# Estimates from a network trained on simulations for known or invented materials

Calculations on an AlGaAs (Al content 31.25%)/In₀.₅Al₀.₄₃₇₅Ga₀.₀₆₂₅P heterostructure, strained to Ge (001) with ML-HSE06+SOC (remark: this method failed a lab check) yield a valence band offset of Al₀.₃₁₂₅Ga₀.₆₈₇₅As with respect to In₀.₅Al₀.₄₃₇₅Ga₀.₀₆₂₅P of 0.56 eV.

Calculations on C₇H₄CdNO₂S₂ [P2₁/c, monoclinic] with ML-r2SCAN+rVV10 yield a conduction-band effective mass of 6.7 m_0.

Calculations on a cubic VH₂(111) contact on orthorhombic Ag₂BaSnSe₄(001) with ML-r2SCAN+rVV10 with HSE06 band edges (remark: this method failed a lab check) yield an n-type barrier height of 0.60 eV.

With ML-r2SCAN, we obtain for Fe₄VN [Im3̄m, cubic] a bulk modulus K of 186 GPa.

Calculations on amorphous aluminum silicon boron lanthanum oxide (Al₀.₃₅Si₀.₂₅B₀.₂₄La₀.₁₆O₁.₆₂₅) with ML-r2SCAN (remark: a learned potential made the glass) yield a zero-frequency dielectric constant of 8.3.

Calculations on AgLaTeSe [P2₁, monoclinic] with ML-HSE06 yield an electronic part of the relative permittivity (εel) of 8.7.

With ML-r2SCAN+D3, we obtain for amorphous Se-Te-Ge (16 at.% Te and 13 at.% Ge, balance Se) (remark: a learned potential made the glass) an energy of formation per atom of -0.03 eV per atom.

With ML-r2SCAN with hybrid band edges, we obtain for the a-Nd₀.₉Zr₀.₁O₁.₅₅/4H-SiC heterojunction (remark: a learned potential made the glass; this method failed a lab check; 4f levels left out) an electron barrier height of -0.16 eV.